Calculated results with some random noise added

baddeleyite (O$_{2}$Zr), Si$_{Zr}$-Mg$_{Zr}$ pair
functional: approximate HSE06
remark: some electrons of Mg_Zr–Si_Zr(-3) may be the host's own; some electrons of Si_Zr(-2) may be the host's own
binding energy of the complex for E$_{F}$ at the CBM (positive = bound): -0.27 eV